Properties predicted by machine learning for known or invented materials (not first-principles results).

[ML-r²SCAN] Ni5Ir2Ga [Fmmm]: imaginary part of the interband dielectric function at 2 eV = 25.5
[ML-r²SCAN] ScAl₂ [P6₃/mmc]: imaginary part of the interband dielectric function at 2 eV = 28.2
[ML-r²SCAN] ThAu₂Si₂ [P4/nmm]: imaginary part of the interband dielectric function at 2 eV = 24.4
[ML-r²SCAN] La₄Ni₂Cu₅ [P2/m]: imaginary part of the interband dielectric function at 2 eV = 16.4